Surrogate-model predictions

surrogate HSE06 predicts that vacancy-assisted diffusion of substitutional Zr on Si sites in 3C-silicon carbide (q = -1) has a migration barrier of 4.52 eV.